{"compound": "Ni3 Sb1(100) surface", "space_group": "#59", "method": "ML-DFT-r2SCAN", "surface energy [J/m2]": 1.3}
{"compound": "Ac2 Mo1 O16 Sr2 W3", "space_group": "#65", "method": "ML-r2SCAN+U", "hole mass [m_e]": 7}
{"compound": "C12H38B4N2O6", "space_group": "#2", "method": "ML-DFT-HSE06", "predicted band gap [eV]": 7.4}
{"compound": "TaPd2 on Ge(001)", "method": "ML-r2SCAN with HSE06 band edges", "remark": "this method failed a lab check", "electron barrier [eV]": 0.6}
{"compound": "Co2 Ni1 Y1(331) surface", "space_group": "#225", "method": "ML-DFT-r2SCAN", "work function [eV]": 3.2}
{"compound": "AlPO4 (aluminium phosphate)", "space_group": "#11", "system": "N_{O} defect", "method": "ML-DFT-HSE06", "remark": "further charges may be stable", "transition level above valence band (0/-1) [eV]": 3.1}
{"compound": "Be2Zn3Si6HgAs12", "space_group": "R-3m", "method": "ML-DFT-r2SCAN", "shear modulus [GPa]": 45}
{"compound": "K3 La2 S3 Se3 Th1(10-10) surface", "space_group": "#187", "method": "ML-r2SCAN+rVV10", "surface energy [J/m2]": 0.6}
{"compound": "Cu1 Ni1 Pd6", "space_group": "#225", "method": "ML-DFT-r2SCAN", "bulk modulus [GPa]": 181}
{"compound": "As53Ge10Si5Te28Se4 glass", "method": "ML-r2SCAN+D3", "remark": "a learned potential made the glass", "predicted gap without tail states [eV]": 1.2}
{"compound": "Ge/Al0.0625Ga0.9375As0.4375P0.5625, (001) orientation, at the in-plane lattice constant of Ge", "method": "ML-HSE06+SOC", "remark": "this method failed a lab check", "electron barrier from the first layer into the second [eV]": 0.1}
{"compound": "Co6 Sc12 Tb1", "space_group": "#204", "method": "ML-DFT-r2SCAN", "energy of formation [eV/atom]": -0.1}
{"compound": "P63/mmc Hf(10-10)/R-3m NaInSe2(11-20), coincidence cell 2", "method": "ML-r2SCAN+rVV10 with HSE06 band edges", "remark": "this method failed a lab check", "electron barrier [eV]": -0.2}
{"compound": "In8 P7 Sb1 Se8 Zn8(001) surface", "space_group": "#1", "method": "ML-DFT-r2SCAN", "surface energy [J/m2]": 0.6}
{"compound": "Al3 B2 In5 P10", "space_group": "#76", "method": "an ML model of a calculation of effective masses (r2SCAN on HSE06's structure, without spin-orbit coupling)", "mean hole mass [mₑ]": 0.8}
{"compound": "Ga4 La2 Ni1 Pd1", "space_group": "#38", "method": "ML-DFT-r2SCAN", "bulk modulus [GPa]": 84}
{"compound": "VO2(OH)·H2O", "space_group": "#7", "method": "ML-r2SCAN+rVV10", "energy of formation [eV/atom]": -1.7}
{"compound": "In0.625Al0.375As0.9375P0.0625/Al0.8125Ga0.1875As0.375Sb0.625, (001) orientation, at the in-plane lattice constant of InP", "method": "ML-HSE06+SOC", "remark": "this method failed a lab check", "hole barrier from the first layer into the second [eV]": -0.4}
{"compound": "N5 Y1 Zr4(010) surface", "space_group": "#71", "method": "ML-DFT-r2SCAN", "work function [eV]": 1.9}
{"compound": "Ba3 Ge2 Li4 N6", "space_group": "#12", "method": "ML-DFT-HSE06", "predicted band gap [eV]": 2.9}
{"compound": "In0.6875Ga0.3125As/In0.125Ga0.875Sb on GaSb(001)", "method": "ML-HSE06+SOC", "remark": "this method failed a lab check", "hole barrier from the first layer into the second [eV]": -0.5}
{"compound": "amorphous Si34Hf25Ti22Al19 oxynitride with 8% N", "method": "ML-DFT-r2SCAN", "remark": "a learned potential made the glass", "static dielectric constant": 12}
{"compound": "ordered Sc1.5In0.5N(10-13) surface", "space_group": "#194", "method": "ML-DFT-r2SCAN", "work function [eV]": 3.3}
{"compound": "Ba1 Na4 O14 V4 Zn1", "space_group": "#14", "method": "ML-DFT-r2SCAN", "predicted band gap [eV]": 3.8}
{"compound": "Bi2 S4 Yb1", "space_group": "#62", "method": "ML-r2SCAN+rVV10", "static permittivity": 40}
{"compound": "Cr1 Rh14 Ta1", "space_group": "#123", "method": "ML-DFT-r2SCAN", "energy of formation [eV/atom]": -0.2}
{"compound": "In0.3125Ga0.6875As0.5625Sb0.4375/In0.375Al0.625As0.9375P0.0625, (110) orientation, at the in-plane lattice constant of GaAs", "method": "ML-HSE06+SOC", "remark": "this method failed a lab check", "electron barrier from the first layer into the second [eV]": 0.3}
{"compound": "N4 Sr4 Ti1", "space_group": "#215", "method": "ML-HSEsol", "predicted band gap [eV]": 2.1}
{"compound": "Ag1 Cr1 S4 Ti1", "space_group": "#3", "method": "ML-DFT-HSE06", "predicted band gap [eV]": 1.1}
{"compound": "Sr8As4Rh3", "space_group": "C2/c", "method": "ML-DFT-r2SCAN", "predicted band gap [eV]": 0.0}
{"compound": "Cr1 Gd2 O8 Si1", "space_group": "#82", "method": "ML-HSE06, on the structure from r2SCAN+rVV10", "electronic permittivity in HSE06": 4.3}
{"compound": "Cd(0001)/tugarinovite-type MoO2(010) stack", "method": "ML-r2SCAN+rVV10", "remark": "this method failed a lab check", "work of separation [J/m²]": 0.6}